Crystal & Space group & Theory & Spin-splitting strength α in the conduction band [eV Å] \\
\hline
SrZrCl2 & R3m & ML-r2SCAN+SOC & 0.1699 \\